These calculated values have been blurred a little, so none is exact

diamond (C), C interstitial neighboring a substitutional As impurity (Cᵢ–As_C) | approximate HSE | binding energy of the complex (As_C⁺¹ + Cᵢ⁻¹ → (As_C-Cᵢ)⁰, isolated defects minus complex): 4.34 eV
wurtzite AlN (#186), Zr substituting for Al neighboring C substituting for N (Zr_Al–C_N) | approximate HSE | binding energy of the complex (C_N⁰ + Zr_Al⁺¹ → (C_N-Zr_Al)⁺¹, isolated defects minus complex): 0.63 eV
ZB GaAs, In substituting for Ga neighboring Be substituting for Ga (In_Ga–Be_Ga) | approximate HSE | binding energy of the complex (neutral defects, isolated defects minus complex): 0.38 eV
HfO₂ (#14), Ag diffusing interstitially, monoclinic, 1+ charge state | approximate r²SCAN | 3D migration energy barrier E_m: 2.1 eV
wurtzite GaN (#186), H at an interstitial site neighboring a Ga vacancy defect (Hᵢ–Vac_Ga) | approximate HSE | (0/+1) thermodynamic transition level above the valence band edge: 0.9 eV
4H-SiC, Ti substituting for Si neighboring Sc substituting for Si (Ti_Si–Sc_Si) | approximate HSE | (−1/0) thermodynamic transition level above the valence band edge: 0.42 eV
wurtzite ZnO, Li substituting for Zn neighboring Cl substituting for O (Li_Zn–Cl_O) | approximate HSE (remark: Li_Zn probably holds its hole too weakly here) | binding energy of the complex (Cl_O⁺¹ + Li_Zn⁻¹ → (Cl_O-Li_Zn)⁰, isolated defects minus complex): 0.64 eV
HfZrO4 (Pc), N on O's site next to Si on Hf's site, an ordered alloy | approximate HSE (remark: N_O–Si_Hf(+4) has rearranged away from the named sites) | binding energy of the complex (N_O⁺⁴ + Si_Hf⁰ → (N_O-Si_Hf)⁺⁴, isolated defects minus complex): 2.1 eV